Surrogate-model predictions

We ran estimated HSE06 on the In_Hf-Se_O complex in monoclinic HfO2 (space group P21/c) and found that its energy gain upon In_Hf(-1) + Se_O(+2) → In_Hf–Se_O(+1) is 1.02 eV.

When Ga on O's site next to Ta on Hf's site in HfZrO4 (space group Pc) (an ordered alloy) is calculated with surrogate HSE06, the fixed-charge binding energy (q = -3) is 1.12 eV.

We ran surrogate HSE06 on an extra Cl atom between lattice sites and C at a site normally held by Si on neighbouring sites in 4H-SiC and found that its complex binding energy with E_F at the valence band's top is 1.52 eV.

When K on Si's site next to interstitial Li in alpha-quartz SiO2 is calculated with ML-estimated HSE06, the fixed-charge binding energy (q = -2) is 3.24 eV.